Machine-learning estimates, not calculations

monoclinic HfO2, Be at an interstitial site and the Mo_Hf substitutional defect on neighbouring sites by ML-estimated HSE06 (remark: shallow levels aren't counted) => depth of the -1/-2 level below the CBM 0.41 eV
α-Al2O3, S replacing an O atom paired with Si substituting for O by ML-predicted HSE06 (remark: shallow levels aren't counted) => +1/0 level, VBM-referenced 3.33 eV
3C-SiC in F-43m, Be on C's site next to interstitial Cr by ML-predicted HSE06 (remark: shallow levels aren't counted) => thermodynamic charge transition level (+1/0) from the valence band 1.23 eV